These calculated values have been blurred a little, so none is exact

## polar orthorhombic HfO2 (Pca21), Ta replacing a Hf atom beside a Sr atom occupying a Hf site
approximate HSE06 results
binding energy of the -2 complex: 0.27 eV